Task: estimate the ML-HSE06 with spin-orbit coupling where it matters, averaged at 300 K, over all directions result for Al₃Bi₃SbAsS₁₂ (space group No. 15).
Answer: average effective mass of holes with the HSE06 hybrid functional 1.79 m0